Machine-learning estimates, not calculations

Within ML-predicted r2SCAN+rVV10, Ta2Si(211) deposited on NiB(111) is found to have a work of separation of 4.05 J/m².
P63/mmc LiO(10-12) on P63/mmc GaSe(0001) was studied in ML-predicted r2SCAN+rVV10, where its work of separation equals 0.29 J/m².
P63/m Nb3S4(10-10) on P-62m CaP(10-10) was studied in ML-predicted r2SCAN+rVV10 (remark: this method failed a lab check: work of separation), where its work of separation equals 1.58 J/m².
Mo3B2(110) deposited on TiSi2(021) (Cmcm) was studied in ML-predicted r2SCAN+rVV10, where its work of separation equals 4.33 J/m².
Within ML-predicted r2SCAN+rVV10, I4/mcm Mo5Ge3(110) on F-43m BN(110) (remark: this method failed a lab check: work of separation) is found to have a work of separation of 1.8 J/m².
Ta5B6(010) deposited on TaTe4(100) was studied in ML-predicted r2SCAN+rVV10, where its work of separation equals 2.32 J/m².
Within ML-predicted r2SCAN+rVV10, LuPd(100) deposited on Ti3Al(0001) is found to have a work of separation of 3.48 J/m².
Cmcm CaTi2O4(001) on Fd-3m HfW2(111) was studied in ML-predicted r2SCAN+rVV10, where its work of separation equals 2.95 J/m².